Machine-learning estimates, not calculations

{"compound": "ferroelectric orthorhombic HfO2", "system": "Nb_Hf-F_i pair", "method": "estimated HSE06", "remark": "shallow levels aren't counted", "-2/-3 charge-state transition energy above the VBM [eV]": 5.69}